At the ML-r2SCAN meta-GGA level, La2Mo4O15 (space group P21/c) shows a conduction-band effective mass of 7.9 m_e.
At the ML-r²SCAN+rVV10 level, amorphous La50Ag5Te45 (remark: a learned potential made the glass) shows a per-atom formation energy of -1.30 eV/atom.
At the ML-HSE06+SOC level, the AlAs0.9375P0.0625/In0.5Ga0.5As interface, strained to Ge (110) (remark: this method failed a lab check) shows a conduction band offset ΔE_c (positive if lower in AlAs0.9375P0.0625) of -0.37 eV.
At the ML-r²SCAN+rVV10 with HSE06 band edges level, a Ti3C2Cl2 contact to BiOCl monolayer (remark: this method failed a lab check) shows a φ_Bn of -0.02 eV.
At the ML-PBEsol+SOC level, orthorhombic Sn2CuBa (space group Cmcm) shows a room-temperature resistivity of 32.1 μΩ·cm.
At the ML-HSE06 hybrid DFT level, tetragonal GaCsTe2 (space group I4/mcm) shows an estimated VBM–CBM gap of 1.61 eV.
According to ML-r²SCAN+U and HSE06, monoclinic vanadium(III) oxyfluoride (space group C2) has a static ε_r of 10.4.
According to ML-r²SCAN+rVV10, Cu(001) on NaF(001) (rock salt structure) (remark: this method failed a lab check) has an ideal work of separation of 0.38 J m-2.
According to ML-r²SCAN+U, monoclinic Mo3Sn4Ga2Ba9O27 (space group Cc) has a conduction-band effective mass of 5.4 m_e.
According to ML-HSE06 hybrid DFT, hexagonal BaSeS3 (space group P6/mmm) has an estimated VBM–CBM gap of 1.38 eV.
According to ML-r²SCAN+rVV10, the orthorhombic SnRuSi2As5(010) surface (space group Pca2_1) has a workfunction of 4.90 eV.
According to ML-HSE06 hybrid DFT, Cs2CdFe(GeN)6 (space group Fm-3m) has an optical dielectric constant of 6.94.
At the ML-r2SCAN meta-GGA level, the tetragonal CeB2C2(001) surface (space group P4/mbm) shows a ΔE_H2O* (r2SCAN) of -1.14 eV.
According to ML-r2SCAN meta-GGA, the hexagonal MoZrC2(10-10) surface (space group P6_3/mmc) has a workfunction of 3.54 eV.
According to ML-r2SCAN meta-GGA, a neutral Sn vacancy in Ti7SnNb4O26 (space group P2/m) (Sn-rich) has an E_f of 9.18 eV.
According to ML-r2SCAN meta-GGA, the tetragonal TcMn14(101) surface (space group P4_2/mnm) has a workfunction of 3.90 eV.